Surrogate-model predictions

monoclinic HfO2 (P21/c), nearest-neighbor pair of an extra, interstitial N atom and a Li_i interstitial; surrogate HSE06; binding energy at E_F = the conduction band's bottom 0.75 eV